CdF<sub>2</sub>(111)/MnAl(001) | ML-r2SCAN+rVV10 (remark: this method failed a lab check) | work of separation per unit area 1.81 J m⁻²